Neural-network predictions for materials that may not exist (not first-principles results).

compound	space group	theory	polaron binding energy E_pol (electron) [meV]
ZnLi2SiTeS3	Cm, #8	ML-r²SCAN	42
ScRu3S4O12F4	Pnnm	ML-r²SCAN	213
GaAl(LuO3)2	R-3	ML-r²SCAN	133
GaSrS3	P21/c, #14	ML-r2SCAN+rVV10 and r2SCAN	81